Calculated results with some random noise added

HfO2 (Pca21), La on Hf's site next to Si on Hf's site; approximate HSE (remark: the host may rearrange around La_Hf–Si_Hf(+1); the host may rearrange around La_Hf–Si_Hf(+2)); transition level ε(2+/1+) measured down from the CBM 6.03 eV
orthorhombic disilicon dinitride oxide, Al_i diffusion, triply positive; approximate HSE; migration energy along [0 0 1] 0.9 eV
La2O3 (P-3m1), Sn migration by the interstitial mechanism, hexagonal, charge +4; approximate HSE; ΔE_m for migration in the (0 0 1) plane 0.94 eV
HfZrO4 (Pc), Sc on Hf's site next to Y on Hf's site, an ordered alloy; approximate HSE; complex binding energy (E_F at midgap, > 0 is attractive) 0.12 eV